Estimates for ideal, clean interfaces

We ran estimated r²SCAN+rVV10 on a film of Ce (111) on Nb₂C (0001) (remark: this method has passed no lab check, and failed one on pairs that react) and found that its reversible work per unit area to separate the interface into two free surfaces is 3.35 J/m^2.

We ran estimated r²SCAN+rVV10 on Rh (111) on a BaWO₄ (001) substrate (remark: this method failed a lab check: work of separation) and found that its work per unit area to separate the interface into two free surfaces is 0.86 J/m^2.

When a film of Tl (0001) on WO₂ (100) is calculated with estimated r²SCAN+rVV10 (remark: this method has passed no lab check, and failed one on pairs that react), the reversible work per unit area to separate the interface into two free surfaces is 0.8 J/m^2.

We ran estimated r²SCAN+rVV10 on a film of CuZn (110) on ZrN (110) (remark: this method has passed no lab check, and failed one on pairs that react) and found that its reversible work per unit area to separate the interface into two free surfaces is 2.59 J/m^2.